| crystal | space group | system | theory | remark | ionization potential (IP) [eV] |
|---|---|---|---|---|---|
| Cu2Hf2O5 | C2/m, #12 | (001) face | ML-r2SCAN | - | 5.26 |
| ZnAlNOF6 | Imma, #74 | (112) face | ML-r2SCAN | - | 7.97 |
| CaYAgTe3 | Cmcm, #63 | (130) face | ML-r2SCAN | - | 4.72 |
| Ra5CaO6 | C2/m | (131) surface | ML-r2SCAN | - | 3.05 |
| Cs2BaSiO4 | P21/c, #14 | (100) face | ML-r2SCAN | - | 3.31 |
| NiPdIn2O6 | P21/c, #14 | (010) face | ML-r2SCAN | - | 6.19 |
| HfTaO3N | Cm, #8 | (010) face | ML-r2SCAN | - | 6.29 |
| Cu2InGaO4 | P-3m1, #164 | (10-10) face | ML-r²SCAN+rVV10 | - | 5.06 |
| K2HgSe2 | C2/m, #12 | (001) face | ML-r²SCAN+rVV10 | - | 4.56 |
| K2CaSiO4 | I-4 | (100) surface | ML-r2SCAN | - | 4.74 |
| Na4La3Bi4Sb | P-6m2, #187 | (20-21) face | ML-r²SCAN+D4 | - | 3.53 |
| Ca3Be2SnHg2Se8 | R3, #146 | (11-23) face | ML-r2SCAN | - | 5.22 |
| Ag2NaAlF6 | Fm-3m, #225 | (111) face | ML-r2SCAN | - | 5.95 |
| Ga8BiSc7O24 | P-1, #2 | (02-3) face | ML-r2SCAN | - | 6.27 |
| Na2HgSiSe4 | I-42m, #121 | (110) face | ML-r2SCAN | - | 4.32 |
| Al6In4Ga5Sb15 | P-1, #2 | (-111) face | ML-r²SCAN+rVV10 | - | 4.84 |
| C8H2Cu2N12O | C2/c, #15 | (110) face | ML-r²SCAN+rVV10 | - | 6.49 |
| K8Ag8YAs7Cl40 | P-1, #2 | (102) face | ML-r2SCAN | - | 6.18 |
| Dy2WO6 | P21/c, #14 | (10-2) face | ML-r2SCAN | 4f levels left out | 6.75 |
| Zn2ErV3O11 | P-1 | (011) surface | ML-r2SCAN | 4f levels left out | 7.75 |
| BaSr2Cd6Pb3S12 | P-1, #2 | (001) face | ML-r²SCAN+rVV10 | - | 5.21 |
| RaNaLiNbN3 | R-3m, #166 | (0001) face | ML-r2SCAN | - | 2.05 |
| Cr2SnSe5 | C2, #5 | (010) face | ML-r²SCAN+U+rVV10 | - | 5.55 |
| NiTc2O8 | C2/m, #12 | (100) face | ML-r²SCAN+U+rVV10 | - | 8.66 |
| K2Mg(NH2)4 | P-1, #2 | (-111) face | ML-r²SCAN+rVV10 | - | 3.69 |
| Fr2HfO3 | Cmcm, #63 | (010) face | ML-r2SCAN | - | 3.44 |
| BiZr2VO8 | I-4 | (100) surface | ML-r2SCAN | - | 7.12 |
| Sr4CeN4 | C2/m, #12 | (101) face | ML-r2SCAN | - | 2.24 |
| LiIn2Al2As3Te2 | I-4m2, #119 | (001) face | ML-r2SCAN | - | 3.96 |
| Cu2HgSiSe4 | I-42m, #121 | (001) face | ML-r²SCAN+rVV10 | - | 4.97 |
| K2Cu2USe4 | C2/m, #12 | (20-1) face | ML-r2SCAN | - | 3.28 |
| LiGeSe2I | C2/m | (201) surface | ML-r²SCAN+D4 | - | 6.10 |